Machine-learning estimates, not calculations

[ML-predicted HSE06] 4H-SiC, substitutional Ga on the Si sublattice paired with substitutional Lu on the C sublattice: E_B (neutral) = 2.35 eV
[ML-HSE06] monoclinic HfO2, single Na interstitial with the Na-on-Hf substitution as its nearest neighbour: binding energy for E_F pinned at mid-gap = 1.37 eV
[ML-HSE06] α-quartz SiO2, one Li atom in place of a host Si atom adjacent to the Y_Si substitutional defect: binding energy (positive if they attract) (Li_Si(-2) + Y_Si(-1) → Li_Si–Y_Si(-3)) = -0.49 eV
[ML-estimated HSE06] silicon, C_i-Fe_i complex: defect-pair binding energy for C_i(0) + Fe_i(+1) → C_i–Fe_i(+1) = 1.09 eV
[ML-predicted HSE06] wurtzite AlN [P63mc], Ga at a site normally held by N directly beside In on the Al sublattice: pair binding energy (Ga_N(+1) + In_Al(0) → Ga_N–In_Al(+1)) = 0.31 eV
[estimated HSE06] wurtzite GaN, nearest-neighbour pair of the F_i defect and a single Cu atom replacing Ga: complex binding energy, Cu_Ga(-2) + F_i(-1) → Cu_Ga–F_i(-3) = -0.76 eV
[surrogate HSE06] zinc-blende GaAs, Na on Ga's site next to Zn on Ga's site: complex binding energy, Na_Ga(-2) + Zn_Ga(-1) → Na_Ga–Zn_Ga(-3) = -0.59 eV